- MgCu2O4 (I41/a), Mg vacancy (V_Mg) diffusion, ion charge: 2, path: the easiest: ML-HSE06 on a learned potential's paths diffusion barrier 1.36 eV
- SrWO4 (P2/c), O vacancy (V_O) diffusion, ion charge: -2, path: the easiest: ML-r2SCAN on a learned potential's paths diffusion barrier 0.82 eV
- NaAsTe (R-3), Na vacancy (V_Na) diffusion, ion charge: 3, path: the easiest: ML-HSE06 on a learned potential's paths diffusion barrier 0.34 eV
- AcSiS3 (P21/c), Si interstitial migration, ion charge: 2, path: the easiest: ML-r2SCAN on a learned potential's paths diffusion barrier 0.73 eV
- Cu2HgSiS4 (Pmn21), Cu migration by the interstitial mechanism, charge: 1, path: the easiest: ML-r2SCAN on a learned potential's paths diffusion barrier 0.21 eV
- Ag2BiInS4 (P2/c), Ag vacancy (V_Ag) diffusion, ion charge: 1, path: the easiest: ML-HSE06 on a learned potential's paths diffusion barrier 0.44 eV
- EuPr2S2 (P63/mmc), Eu vacancy (V_Eu) diffusion, path: the easiest: ML-r2SCAN+rVV10 on a learned potential's paths diffusion barrier 1.55 eV
- TiSnS2 (P63/mmc), S migration by the interstitial mechanism, path: the easiest: ML-r2SCAN on a learned potential's paths diffusion barrier 0.51 eV
- MgScNiP2Ru4Au (Cm), Ru migration by the vacancy mechanism, path: the easiest: ML-r2SCAN on a learned potential's paths diffusion barrier 2.30 eV
- DyZn12 (I4/mmm), Zn vacancy (V_Zn) diffusion, path: the easiest: ML-r2SCAN on a learned potential's paths diffusion barrier 0.34 eV
- Fe13Ag3 (P4/mmm), Ag migration by the vacancy mechanism, path: the easiest: ML-r2SCAN on a learned potential's paths diffusion barrier 0.50 eV
- Mg5Pd2Au (Pbam), Au vacancy (V_Au) diffusion, path: the easiest: ML-r2SCAN on a learned potential's paths diffusion barrier 1.64 eV